Output of a DFT surrogate for real and hypothetical materials (not simulated directly).

BaSr3O4 (Cmmm), at 300 K
functional: ML-r2SCAN
lattice thermal conductivity: 4 W/(m K)